formula, space group, functional, remark, result
Ta2V4W5 intermetallic, "P-1, No. 2", ML-DFT (r2SCAN), -, energy of formation -0.03 eV/atom
non-crystalline TaSbSe (atomic ratio Ta:Sb:Se = 49:33:18), -, ML-DFT (r2SCAN), a learned potential made the glass, static dielectric constant 20.7
"non-crystalline Si–Ge–Ti–Zr–O (20 at.% Si, 6.7 at.% Ge, 3.3 at.% Ti, 3.3 at.% Zr and 66.7 at.% O)", -, ML-r2SCAN+rVV10, a learned potential made the glass, formation energy -2.80 eV/atom
amorphous Si55B34Co11 oxynitride with 35% N, -, ML-r2SCAN+rVV10, a learned potential made the glass, formation energy -2.03 eV/atom